ML-r2SCAN meta-GGA gives LaMg3Co [P21/m] a formation energy with spin-orbit coupling of -0.01 eV/atom.
ML-r2SCAN+rVV10 gives CuAlTeSe [I2₁2₁2₁] a formation energy with spin-orbit coupling of -0.54 eV/atom.
ML-r2SCAN+rVV10 gives CsPaH₂I₈ [P-1] a formation energy with spin-orbit coupling of -0.83 eV/atom.
ML-r2SCAN+rVV10 gives SrGa₂O₂Se₂ [Cccm] a formation energy with spin-orbit coupling of -1.83 eV/atom.